Output of a DFT surrogate for real and hypothetical materials (not first-principles results).

a film of Pm-3m YPd<sub>3</sub>(111) on R-3m LiRhO<sub>2</sub>(0001) was studied in ML-r2SCAN+rVV10 with HSE06 band edges (remark: this method failed a lab check), where its hole Schottky barrier equals 2.11 eV.